Surrogate-model predictions

crystal & theory & work of separation [J/m²] \\
\hline
ZrSi2(010) [Cmcm]/CaTi2O4(010) [Cmcm] interface & ML-predicted r²SCAN+rVV10 & 2.3 \\